Surrogate-model predictions

With estimated DFT-r2SCAN, we obtain for Sc_i migration in silicon carbide (space group P63mc) (4H, +1 charge state) a migration barrier of 2.52 eV.